These calculated values have been blurred a little, so none is exact.

Density functional theory with approximate HSE06 puts the highest saddle-point energy for solute jumps for the gallium–vacancy pair moving on the yttrium sublattice in yttrium oxyfluoride (R3̄m, rhombohedral, 3- charge state) at about 2.65 eV.
The approximate r2SCAN with HSE06 band edges electron Schottky barrier for c-BN(001) covered by NbAu₂ (remark: this method failed its lab check) is 2.5 eV.
Approximate HSE06 + spin-orbit coupling puts the CBM of Al₀.₅Ga₀.₅As relative to GaAs₀.₈₇₅P₀.₁₂₅ for GaAs0.875P0.125/Al0.5Ga0.5As on GaAs(110) at 0.23 eV.
[approximate r2SCAN+rVV10 with HSE06 band edges] The VBM of WSSe relative to PtTe₂ for a PtTe₂/WSSe van der Waals heterostructure (remark: this method failed a lab check: barrier for holes) is -0.5 eV.
Approximate HSE06 puts the 3D migration energy barrier Em for migration of the arsenic interstitial in zinc telluride (1- charge state) at about 0.55 eV.
For Na as an interstitial at the interface of Si0.75Ge0.25 on Si(001) (1.69×10¹⁴ per cm²) (remark: the alloy is an ordered stand-in), the energy of an interstitial in bulk Si relative to the main interface site at the approximate HSE06 level of theory is 0.2 eV.
Note that the approximate r2SCAN+rVV10 with HSE06 band edges electron Schottky barrier for a tetragonal TaAs(001)/cubic Sr₃BiN(100) Schottky contact (remark: this method failed a lab check: a barrier's change between two metals on one substrate) is 0.58 eV.
[approximate HSE06] The impurity energy in bulk Si₀.₅Ge₀.₅ relative to bulk silicon for the Cl interstitial at the interface between Si₀.₅Ge₀.₅ and the Si(110) substrate (1.19×10¹⁴/cm²) (remark: the alloy is an ordered stand-in) is about -0.11 eV.
Our approximate HSE06 estimate of the complex binding energy (positive if bound) for neutral defects for a complex of germanium replacing aluminum and germanium replacing aluminum in aluminum nitride is about 1.74 eV.
Approximate r2SCAN | migration of the arsenic interstitial in tungsten diselenide (P6₃/mmc, bulk 2H, 1+ charge state, unpaired electrons: 2) (remark: r2SCAN's barrier changed by -0.17 eV from the smaller supercell to the larger, so it may not be converged in the cell's size) | migration energy in the (0 0 1) plane | 0.44 eV
We report the approximate r2SCAN relative energy of the most stable configuration found at 3.69 Å separation (q = 0, closest pair set to zero) for F on O's site next to La on Zr's site in HfZrO4 (Pc, an ordered alloy) as about 0.05 eV.
Result for the monoclinic La₂SiO₅(100)/cubic AlP(111)A interface, approximate r2SCAN+rVV10 with HSE06 band edges level, VBM of La₂SiO₅ relative to AlP: -2.55 eV.
According to approximate r2SCAN, the minimum segregation energy for P in Ag at 550 K equals -0.8 eV.
